Estimated by a model fitted to DFT

With ML-HSE06, we obtain for the Ti_Hf-W_Hf complex in HfO2 (space group Pca21) (remark: shallow levels aren't counted) a transition level above valence band (+2/+1) of 3.1 eV.